Surrogate-model predictions

According to estimated hybrid DFT (HSE06), the (Sc_C + Al_Si) complex in 4H-CSi (remark: shallow levels aren't counted) has a transition level above valence band (+2/+1) of 0.15 eV. At the ML-estimated hybrid DFT (HSE06) level, interstitial Fe next to interstitial W in 2H-WSe2 (space group P63/mmc) (remark: shallow levels aren't counted) shows a transition level above valence band (+3/+2) of 0.12 eV. At the ML-predicted hybrid DFT (HSE06) level, Sn-site Re neighboring a C interstitial in alpha-tin monoxide (remark: shallow levels aren't counted) shows a transition level above valence band (+3/+1) of 0.16 eV. According to ML-predicted hybrid DFT (HSE06), interstitial Cr next to interstitial N in β-Ga2O3 (space group C2/m) (remark: shallow levels aren't counted) has a transition level above valence band (+3/+2) of 1.24 eV. At the surrogate hybrid DFT (HSE06) level, the (N_O + Cd_Hf) complex in monoclinic HfO2 (remark: shallow levels aren't counted) shows a transition level above valence band (+3/+2) of 1.05 eV. At the ML-hybrid DFT (HSE06) level, the (P_Si + Ge_Si) complex in α-quartz O2Si (space group P3221) (remark: shallow levels aren't counted) shows a transition level above valence band (+1/-1) of 5.52 eV. According to surrogate hybrid DFT (HSE06), the (Mg_Sn + Hf_Sn) complex in rutile O2Sn (remark: shallow levels aren't counted) has a transition level above valence band (-1/-2) of 1.41 eV. At the estimated hybrid DFT (HSE06) level, the (Sc_Al + Hf_Al) complex in zincblende AlAs (space group F-43m) (remark: shallow levels aren't counted) shows a transition level above valence band (+1/0) of 1.91 eV. At the estimated hybrid DFT (HSE06) level, C on Ge's site next to Te on Ge's site in diamond-cubic Ge (space group Fd-3m) (remark: shallow levels aren't counted) shows a transition level above valence band (+1/0) of 0.5 eV. According to estimated hybrid DFT (HSE06), the (Lu_Zn + Cl_S) complex in zincblende SZn (remark: shallow levels aren't counted) has a transition level above valence band (+1/0) of 2.65 eV. At the ML-predicted hybrid DFT (HSE06) level, Se on As's site next to Si on Ga's site in zinc-blende GaAs (space group F-43m) (remark: shallow levels aren't counted) shows a transition level above valence band (+2/0) of 1.11 eV. At the estimated hybrid DFT (HSE06) level, Mg on B's site next to a vacancy of N in BN (space group F-43m) (remark: shallow levels aren't counted) shows a transition level above valence band (+1/0) of 1.4 eV. At the estimated hybrid DFT (HSE06) level, the (Sr_Mg + Ag_Mg) complex in periclase (MgO) (remark: shallow levels aren't counted) shows a transition level above valence band (+2/+1) of 0.02 eV. At the ML-predicted hybrid DFT (HSE06) level, the (Mg_Zr + La_Hf) complex in ordered Hf0.5Zr0.5O2 (space group Pc) (an ordered alloy) (remark: shallow levels aren't counted) shows a transition level above valence band (-1/-3) of 1.64 eV. At the ML-hybrid DFT (HSE06) level, N on O's site next to Zr on Ge's site in alpha-quartz GeO2 (space group P3121) (remark: shallow levels aren't counted) shows a transition level above valence band (+3/+2) of 0.77 eV. According to surrogate hybrid DFT (HSE06), the (La_Al + In_Al) complex in sapphire (Al2O3) (remark: shallow levels aren't counted) has a transition level above valence band (+1/0) of 0.89 eV. At the ML-predicted hybrid DFT (HSE06) level, the (N_Ga + Ge_Ga) complex in wurtzite GaN (remark: shallow levels aren't counted) shows a transition level above valence band (+3/+2) of 0.24 eV. At the estimated hybrid DFT (HSE06) level, the (Cr_i + Sr_Al) complex in wurtzite AlN (space group P63mc) (remark: shallow levels aren't counted) shows a transition level above valence band (0/-1) of 4.45 eV. At the ML-estimated hybrid DFT (HSE06) level, C on Si's site next to Sc on Si's site in beta-Si3N4 (space group P63/m) (remark: shallow levels aren't counted) shows a transition level above valence band (-2/-3) of 4.73 eV. At the ML-hybrid DFT (HSE06) level, the (V_Si + Ag_Si) complex in zincblende Si0.5Ge0.5 (an ordered alloy) (remark: shallow levels aren't counted) shows a transition level above valence band (-1/-2) of 0.79 eV. At the ML-hybrid DFT (HSE06) level, the (Fe_i + V_La) complex in rhombohedral AlLaO3 (space group R-3c) (remark: shallow levels aren't counted) shows a transition level above valence band (+3/+2) of 0.16 eV. According to ML-estimated hybrid DFT (HSE06), the (Fe_i + In_Si) complex in N2OSi2 (space group Cmc21) (remark: shallow levels aren't counted) has a transition level above valence band (0/-1) of 4.25 eV. According to estimated hybrid DFT (HSE06), the (W_La + Hf_La) complex in hexagonal La2O3 (remark: shallow levels aren't counted) has a transition level above valence band (+4/+3) of 2.75 eV. According to estimated hybrid DFT (HSE06), the (Li_i + Y_W) complex in 2H-S2W (remark: shallow levels aren't counted) has a transition level above valence band (0/-1) of 0.31 eV. According to ML-predicted hybrid DFT (HSE06), Mo on Y's site next to a vacancy of Y in cubic Y2O3 (space group Ia-3) (remark: shallow levels aren't counted) has a transition level above valence band (+2/+1) of 0.85 eV. At the estimated hybrid DFT (HSE06) level, the (Cu_i + Cr_i) complex in anatase (O2Ti) (remark: shallow levels aren't counted) shows a transition level above valence band (+5/+4) of 1.74 eV. At the ML-hybrid DFT (HSE06) level, the (Li_i + Cl_i) complex in cubic O3Sc2 (remark: shallow levels aren't counted) shows a transition level above valence band (0/-2) of 5.66 eV. At the estimated hybrid DFT (HSE06) level, Au on Si's site next to Pt on Si's site in diamond cubic Si (space group Fd-3m) (remark: shallow levels aren't counted) shows a transition level above valence band (-1/-2) of 1.04 eV. According to ML-hybrid DFT (HSE06), Hf on B's site next to interstitial Cl in cubic BAs (space group F-43m) (remark: shallow levels aren't counted) has a transition level above valence band (+1/0) of 0.61 eV. At the ML-hybrid DFT (HSE06) level, the (Cu_i + Si_C) complex in C (space group Fd-3m) (remark: shallow levels aren't counted) shows a transition level above valence band (0/-1) of 4.2 eV.